Estimates, from a fitted model

Columns: ML-estimated volume resistivity [μΩ cm]; ML-estimated shear modulus [GPa]; ML-estimated coefficient of thermal conductivity [W/(cm K)]
Au1 Fe1 Ge1 | 130 37.8 0.076
Ag11 As9 Eu2 K4 Mg3 | 114 22.7 0.0090
Ca1 Os4 Sb12 | 330 54 0.0218
PrSb10.8As1.2Ru4 | 338 55 0.0203
Mo0.5Ta0.5 intermetallic | 7.1 86 1.14
Yb5Hg3 intermetallic | 46.0 17.4 0.172
YMg3 intermetallic | 19.1 27.1 0.411
CeCu2Sn2 intermetallic | 46.0 38.1 0.180
Pt1 Si3 Yb1 | 59 57 0.160
GePb | 62 21.1 0.061
Cu3 O1 Pt4 | 16.5 62 0.462
YbPtAl3 intermetallic | 41.9 51 0.214
NbZnCu2 | 23.4 54 0.346
As3 Fe1 Sb4 | 144 42.9 0.0192
Eu3 I4 Sn13 | 133 15.1 0.0377
Nb4 Pt1 Ru3 Si1 | 158 102 0.053